Surrogate-model predictions

- baddeleyite-type HfO$_2$, P$_{Hf}$-H$_{i}$: ML-estimated HSE06 E$_{bind}$ (P$_{Hf}^{1+}$ + H$_{i}^{1+}$ ⇌ (P$_{Hf}$-H$_{i}$)$^{2+}$, positive = bound) 0.51 eV
- monoclinic Ga$_2$O$_3$, Mo$_{Ga}$-K$_{i}$: ML-estimated HSE06 (remark: shallow levels aren't counted) (4+/3+) level relative to the valence band maximum 1.03 eV
- InGaZnO4 in P2/m, B on Ga's site next to Be on Ga's site, an ordered alloy: ML-predicted HSE06 (remark: shallow levels aren't counted) (1+/0) level relative to the valence band maximum 0.45 eV
- 2H-WSe$_2$, In$_{W}$-O$_{Se}$: ML-estimated HSE06 (remark: shallow levels aren't counted) (1-/2-) level relative to the valence band maximum 0.61 eV
- Si, Fe–vacancy pair moving on the Si sublattice, singly positive: ML-estimated r2SCAN migration barrier 1.36 eV
- AlN, Li$_{Al}$-Nb$_{Al}$: estimated HSE06 E$_{bind}$ (Li$_{Al}^{2-}$ + Nb$_{Al}^{0}$ ⇌ (Li$_{Al}$-Nb$_{Al}$)$^{2-}$, positive = bound) 0.29 eV
- A-type La$_2$O$_3$, Lu$_{La}$-P$_{La}$: ML-predicted HSE06 (remark: shallow levels aren't counted) (0/2-) level relative to the valence band maximum 4.33 eV
- 4H-SiC, Ge$_{Si}$-Te$_{C}$: ML-predicted HSE06 E$_{bind}$ (Ge$_{Si}^{0}$ + Te$_{C}^{0}$ ⇌ (Ge$_{Si}$-Te$_{C}$)$^{0}$, positive = bound) -0.04 eV
- cubic Sc2O3 in Ia-3, Ge on Sc's site next to Zn on Sc's site: ML-estimated HSE06 E$_{bind}$ (Ge$_{Sc}^{1+}$ + Zn$_{Sc}^{1-}$ ⇌ (Ge$_{Sc}$-Zn$_{Sc}$)$^{0}$, positive = bound) 0.53 eV
- alpha-Al$_2$O$_3$ in R$\bar{3}$c, rhombohedral, Mg$_{Al}$-Mo$_{Al}$: ML-predicted HSE06 E$_{bind}$ (Mg$_{Al}^{1-}$ + Mo$_{Al}^{2+}$ ⇌ (Mg$_{Al}$-Mo$_{Al}$)$^{1+}$, positive = bound) 0.96 eV
- ZnS in F$\bar{4}$3m, cubic, interstitial Sb diffusion, zinc-blende, triply positive: estimated r2SCAN migration barrier 1.33 eV
- GeO2 in P42/mnm, In migration by the vacancy mechanism, rutile, on Ge's site, paired with a vacancy of Ge, charge -5: ML-predicted r2SCAN migration barrier 2.55 eV
- CdTe, O–vacancy pair moving on the Te sublattice, doubly positive: ML-estimated r2SCAN migration barrier 1.24 eV
- HfZrO$_4$ in Pc, monoclinic, Ag$_{Zr}$-Ag$_{Zr}$, alloy in an ordered configuration: ML-HSE06 (remark: shallow levels aren't counted) (0/1-) level relative to the valence band maximum 0.83 eV
- MgO, interstitial C diffusion, doubly negative: surrogate r2SCAN migration barrier 2.17 eV
- monoclinic ZrO2 in P21/c, Ba on Zr's site next to Cu on Zr's site: surrogate HSE06 (remark: shallow levels aren't counted) (3-/4-) level's depth below the conduction band minimum 2.41 eV
- C in Fd$\bar{3}$m, cubic, substitutional Be next to vanadium at an interstitial site: ML-estimated HSE06 E$_{bind}$ (Be$_{C}^{2-}$ + vanadium$_{i}^{1+}$ ⇌ (Be$_{C}$-vanadium$_{i}$)$^{1-}$, positive = bound) 3.72 eV
- β-Si3N4 in P63/m, P on N's site next to S on N's site: ML-estimated HSE06 E$_{bind}$ (P$_{N}^{0}$ + S$_{N}^{1+}$ ⇌ (P$_{N}$-S$_{N}$)$^{1+}$, positive = bound) 0.1 eV
- Ge, Te$_{Ge}$-F$_{i}$: estimated HSE06 E$_{bind}$ (Te$_{Ge}^{2+}$ + F$_{i}^{1-}$ ⇌ (Te$_{Ge}$-F$_{i}$)$^{1+}$, positive = bound) 0.79 eV
- CaF$_2$ in Fm$\bar{3}$m, cubic, interstitial Sb diffusion, fluorite-type, net charge +5: estimated HSE06 migration barrier 3.17 eV
- low quartz (SiO$_2$), As$_{O}$-Be$_{Si}$: surrogate HSE06 E$_{bind}$ (neutral pair from neutral constituents, positive = bound) 5.24 eV
- ZnTe in F-43m, B on Zn's site next to N on Te's site: ML-estimated HSE06 (remark: shallow levels aren't counted) (0/2-) level relative to the valence band maximum 2.13 eV
- BN in F-43m, Mg on B's site next to a vacancy of B: estimated HSE06 (remark: shallow levels aren't counted) (2-/3-) level relative to the valence band maximum 3.61 eV
- In$_2$O$_3$ in Ia$\bar{3}$, cubic, Fe–vacancy pair moving on the In sublattice, bixbyite, singly negative: surrogate r2SCAN migration barrier 2.34 eV
- alpha-SnO in P4/nmm, tetragonal, P$_{O}$-V$_{O}$: ML-HSE06 (remark: shallow levels aren't counted) (1+/1-) level relative to the valence band maximum 0.52 eV
- rutile TiO2 in P42/mnm, interstitial F next to interstitial Li: ML-predicted HSE06 E$_{bind}$ (F$_{i}^{0}$ + Li$_{i}^{1+}$ ⇌ (F$_{i}$-Li$_{i}$)$^{1+}$, positive = bound) 0.15 eV
- InP, Ge$_{In}$-S$_{P}$: estimated HSE06 (remark: shallow levels aren't counted) (2+/0) level relative to the valence band maximum 1.19 eV
- rutile SnO$_2$, Mg$_{Sn}$-N$_{O}$: estimated HSE06 E$_{bind}$ (Mg$_{Sn}^{2-}$ + N$_{O}^{0}$ ⇌ (Mg$_{Sn}$-N$_{O}$)$^{2-}$, positive = bound) -0.08 eV
- ZnSe, Re–vacancy pair moving on the Zn sublattice, singly negative: ML-predicted HSE06 migration barrier 1.88 eV
- Si2N2O in Cmc21, vacancy of N next to a vacancy of O: ML-estimated HSE06 E$_{bind}$ (V$_{N}^{1+}$ + V$_{O}^{0}$ ⇌ (V$_{N}$-V$_{O}$)$^{1+}$, positive = bound) 0.41 eV
- LaAlO3 in R-3c, In migration by the interstitial mechanism, rhombohedral, charge +1: ML-estimated r2SCAN migration barrier 1.09 eV
- zinc-blende SiGe, S$_{Si}$-S$_{Si}$, alloy in an ordered configuration: ML-estimated HSE06 E$_{bind}$ (S$_{Si}^{0}$ + S$_{Si}^{0}$ ⇌ (S$_{Si}$-S$_{Si}$)$^{0}$, positive = bound) 0.67 eV